These calculated values have been blurred a little, so none is exact.

The predicted segregation energy from bulk Al<sub>0.5</sub>Ga<sub>0.5</sub>As for the Sb-on-As substitutional defect at the interface of Al<sub>0.5</sub>Ga<sub>0.5</sub>As on (001)-oriented GaAs (1.56×10¹⁴ per cm²), using approximate HSE06, is -0.16 eV.
For the interface segregation energy E<sub>seg</sub> with respect to bulk Ge for phosphorus occupying Ge or Si lattice sites at the interface of germanium on (110)-oriented silicon (0.8×10¹⁴ per cm²), the approximate r²SCAN value is about -0.02 eV.
Density functional theory with approximate r²SCAN puts the segregation energy from bulk In<sub>0.5</sub>Ga<sub>0.5</sub>As for Zn in place of Al, Ga or In at the interface of In0.5Al0.5As on In0.5Ga0.5As(001) (0.72×10¹⁴ per cm²) at 0.05 eV.
Property: segregation energy from bulk Al<sub>0.5</sub>Ga<sub>0.5</sub>As; system: B in place of Al or Ga at the interface of Al0.5Ga0.5As on GaAs(001) (0.78×10¹⁴ per cm²); approximate r²SCAN value: -0.1 eV.
Approximate r²SCAN | Se in place of Ge or Si at the interface of Si0.75Ge0.25 on Si(110) (1.19×10¹⁴ per cm²) (remark: the alloy is an ordered stand-in) | segregation energy from bulk Si<sub>0.75</sub>Ge<sub>0.25</sub> | 0.00 eV
Q: What is the approximate r²SCAN segregation energy from bulk GaAs for As- or P-site N at the In<sub>0.5</sub>Ga<sub>0.5</sub>P-on-GaAs(001) interface (0.78×10¹⁴ per cm²)? A: -0.21 eV.
[approximate r²SCAN] The segregation energy from bulk Al<sub>0.5</sub>Ga<sub>0.5</sub>As for Al- or Ga-site Ge at the Al<sub>0.5</sub>Ga<sub>0.5</sub>As-on-GaAs(001) interface (0.78×10¹⁴ per cm²) is -0.01 eV.
